Surrogate-model predictions

4H-silicon carbide in P6$_{3}$mc, hexagonal, Cl atom occupying a C lattice site next to a Pt atom occupying a Si lattice site / ML-predicted HSE06 (remark: shallow levels aren't counted) / transition level above valence band (+3/+2) 0.02 eV